| Crystal | Symmetry | Method | Hole mass [m_e] |
|---|---|---|---|
| C12H24Cl2Nb4NiAg18Sr2 | P-1 | ML-r²SCAN+U+rVV10 | 1.52 |
| MgCuTeSe3O10 | P1 | ML-r²SCAN+rVV10 | 11.1 |